{"compound": "Tl2AgPdF6", "space_group": "Fm-3m", "method": "ML-DFT-r2SCAN", "states at the Fermi level [per eV per atom]": 0.144}